Estimated by a model fitted to DFT

Calculations on cubic Cr(111) deposited on monoclinic Nb₂O₅(100) with ML-predicted r2SCAN+rVV10 (remark: this method failed a lab check: work of separation) yield an ideal work of separation of 2.58 J m⁻².